crystal & method & remark & valence band lineup (first layer measured from the second layer) [eV] \\
\hline
ZnS/SiGe (Ge fraction 0.8125) interface, pseudomorphic on Si$_{0.78125}$Ge$_{0.21875}$(001) & ML-HSE06+SOC & this method failed a lab check & -1.95 \\
In0.5Ga0.5As0.8125P0.1875/InAs0.375P0.625 on In0.625Al0.375As(001) & ML-HSE06+SOC & this method failed a lab check & 0.22 \\
InGaSb (In fraction 0.1875)/AlGaSb (Al fraction 0.625) interface, pseudomorphic on InP(001) & ML-HSE06+SOC & this method failed a lab check & 0.35 \\
Al0.125Ga0.875As0.0625P0.9375/Al0.375Ga0.625P on In0.125Ga0.875P(001) & ML-HSE06+SOC & this method failed a lab check & 0.19 \\
Al$_{0.125}$Ga$_{0.875}$As$_{0.625}$P$_{0.375}$/InGaAs (In fraction 0.3125) interface, pseudomorphic on InP(001) & ML-HSE06+SOC & this method failed a lab check & -0.03 \\
InAs0.8125P0.1875/AlAs on Zn0.125Cd0.875Se(001) & ML-HSE06+SOC & this method failed a lab check & 0.23 \\
GaP0.375Sb0.625/GaAs0.5Sb0.5 on GaAs0.375Sb0.625(110) & ML-HSE06+SOC & this method failed a lab check & 0.03 \\
InAsP (P fraction 0.125)/AlAsP (P fraction 0.0625) interface, pseudomorphic on GaAs(001) & ML-HSE06+SOC & this method failed a lab check & 0.85 \\